Predictions of a model fitted to DFT (not calculations)

When IrRhZr2O6 (P21/c) is calculated with ML-r2SCAN meta-GGA, the m_h is 2.1 m0.